Calculated results with some random noise added

| Crystal | Space group | System | Method | Remark | Result |
|---|---|---|---|---|---|
| bixbyite In$_{2}$O$_{3}$ | - | Mg$_{In}$-C$_{O}$ complex | approximate HSE06 | C_O–Mg_In(+5) may not be converged; C_O(+6) may not be converged | pairing energy (> 0 is attractive) for (C$_{O}$-Mg$_{In}$)$^{+5}$ formed from C$_{O}^{+6}$ + Mg$_{In}^{-1}$ 2.94 eV |
| m-HfO$_{2}$ | - | O$_{i}$-S$_{O}$ complex | approximate HSE06 | S_O–O_i(+6) has rearranged away from the named sites; S_O–O_i(+6) may not be converged; S_O–O_i(+4) has rearranged away from the named sites | ε(+6/+4) − E$_{v}$ 1.04 eV |
| wurtzite AlN | P6$_{3}$mc | vacancy-mediated S diffusion on the N sublattice, q = +2 | approximate r²SCAN | The guest and the vacancy have formal charges of one sign, so they may repel, and be kept together only by the definition | energy barrier for migration within the (0 0 1) plane 4.75 eV |
| 4H-SiC | - | F$_{i}$-N$_{C}$ complex | approximate HSE06 | - | pairing energy (> 0 is attractive) for neutral pair from neutral constituents 4.13 eV |
| HfZrO4 | Pc | C on O's site next to interstitial H, an ordered alloy | approximate HSE06 | the host may rearrange around C_O–H_i(+7); C_O–H_i(+7) may not be converged; the host may rearrange around C_O(+6); C_O(+6) may not be converged | pairing energy (> 0 is attractive) for (C$_{O}$-H$_{i}$)$^{+7}$ formed from C$_{O}^{+6}$ + H$_{i}^{+1}$ -0.58 eV |
| hexagonal La$_{2}$O$_{3}$ | P$\bar{3}$m1 | O$_{i}$-Al$_{La}$ complex | approximate HSE06 | - | pairing energy (> 0 is attractive) for neutral pair from neutral constituents -0.17 eV |
| zincblende GaAs | - | V$_{Ga}$-B$_{Ga}$ complex | approximate HSE06 | B_Ga–v_Ga can rearrange into a lower defect; v_Ga can rearrange into a lower defect | pairing energy (> 0 is attractive) for neutral pair from neutral constituents 0.1 eV |
| monoclinic ZrO2 | P21/c | Nb on Zr's site next to a vacancy of O | approximate HSE06 | - | ε(+1/0) − E$_{v}$ 3.67 eV |
| beta-Si3N4 | P63/m | Si on N's site next to Ti on Si's site | approximate HSE06 | - | ε(+3/+2) − E$_{v}$ 1.46 eV |
| θ-Al$_{2}$O$_{3}$ | C2/m | N$_{O}$-N$_{O}$ complex | approximate HSE06 | - | ε(0/-2) − E$_{v}$ 4.58 eV |
| c-BAs | - | V$_{B}$-Be$_{B}$ complex | approximate HSE06 | - | pairing energy (> 0 is attractive) for (Be$_{B}$-V$_{B}$)$^{-2}$ formed from Be$_{B}^{-1}$ + V$_{B}^{-1}$ -0.02 eV |
| diamond cubic Si | Fd$\bar{3}$m | Ga$_{Si}$-Ga$_{Si}$ complex | approximate HSE06 | - | ε(-1/-2) − E$_{v}$ 0.19 eV |